Machine-learning estimates for known or invented materials (not simulated directly):

[ML-r2SCAN + spin-orbit coupling] Mg2AlSbO6 (R3): conduction band spin-splitting energy = 0 meV
[ML-r2SCAN + spin-orbit coupling] Li4TlHg2P3O11 (P-3, trigonal): conduction band spin-splitting energy = 0 meV
[ML-r2SCAN + spin-orbit coupling] BaLaAgTe2Se (P-1, triclinic): conduction band spin-splitting energy = 0 meV
[ML-r2SCAN + spin-orbit coupling] K2SnW3O12 (C2, monoclinic): conduction band spin-splitting energy = 72 meV
[ML-r2SCAN + spin-orbit coupling] Rb3SrMg2Br9 (P-3m1, trigonal): conduction band spin-splitting energy = 0 meV
[ML-r2SCAN + spin-orbit coupling] C9F8MgZr2O6 (Cc, monoclinic): conduction band spin-splitting energy = 0 meV
[ML-r2SCAN + spin-orbit coupling] Fr3Rh2Cl9 (P-6m2, hexagonal): conduction band spin-splitting energy = 0 meV
[ML-r2SCAN + spin-orbit coupling] CsPrTeCl2 (Pnma): conduction band spin-splitting energy = 0 meV
[ML-r2SCAN + spin-orbit coupling] CsNa2SbSe4 (I-42m, tetragonal): conduction band spin-splitting energy = 0 meV
[ML-r2SCAN + spin-orbit coupling] SH7NO (Pbca, orthorhombic): conduction band spin-splitting energy = 0 meV
[ML-r2SCAN + spin-orbit coupling] SnTeS (F-43m): conduction band spin-splitting energy = 2 meV
[ML-r2SCAN + spin-orbit coupling] Cs3SnF7 (P4/mbm, tetragonal): conduction band spin-splitting energy = 0 meV
[ML-r2SCAN + spin-orbit coupling] Ba5(BO3)3I (C222_1, orthorhombic): conduction band spin-splitting energy = 0 meV
[ML-r2SCAN + spin-orbit coupling] RbUSbO6 (Imma): conduction band spin-splitting energy = 0 meV
[ML-r2SCAN + spin-orbit coupling] C18H16Cl2N4Zn (P-1, triclinic): conduction band spin-splitting energy = 0 meV
[ML-r2SCAN + spin-orbit coupling] Rb3YV2O8 (P-3m1, trigonal): conduction band spin-splitting energy = 0 meV
[ML-r2SCAN + spin-orbit coupling] C18H10F12Na2N2 (P-1, triclinic): conduction band spin-splitting energy = 0 meV
[ML-r2SCAN + spin-orbit coupling] NiP2O6 (Pmna, orthorhombic): conduction band spin-splitting energy = 0 meV
[ML-r2SCAN + spin-orbit coupling] IrV3O9 (P-1, triclinic): conduction band spin-splitting energy = 0 meV
[ML-r2SCAN + spin-orbit coupling] Ru3SeS5 (Pmn21): conduction band spin-splitting energy = 0 meV
[ML-r2SCAN + spin-orbit coupling] CsLaGeO4 (I-4, tetragonal): conduction band spin-splitting energy = 0 meV
[ML-r2SCAN + spin-orbit coupling] C12H6Ba2N2O4Zn (Fdd2, orthorhombic): conduction band spin-splitting energy = 0 meV
[ML-r2SCAN + spin-orbit coupling] FrNa12U2AlW2O20 (C2, monoclinic): conduction band spin-splitting energy = 12 meV
[ML-r2SCAN + spin-orbit coupling] Sr5(BO3)3Br (C2221): conduction band spin-splitting energy = 0 meV